ML estimates for materials that may not exist (not first-principles results)

Within ML-r2SCAN+rVV10 with HSE06 band edges, the Nb₂O₅(100) (B-type pentoxide structure)–Be(0001) interface is found to have an n-SBH of 0.46 eV.

the KMgF₃(110) (cubic perovskite structure)–Ni(001) interface was studied in ML-r2SCAN+rVV10 with HSE06 band edges, where its n-SBH equals 3.37 eV.